Surrogate-model predictions for known or invented materials (not first-principles results):

When Cd2SeS (P2) is calculated with ML-r²SCAN+rVV10, the shear modulus is 15.0 GPa.
When the B-terminated ScB2(0001)/Mg(0001) interface is calculated with ML-r²SCAN+rVV10 (remark: this method failed a lab check), the work of separation is 3.88 J/m².